Estimates for ideal, clean interfaces

ML-r²SCAN+rVV10 predicts that I4/mmm TaNi₂ (110) covered by P6₃/mmc Pm (0001) has a work of interfacial separation of 3.4 J m-2.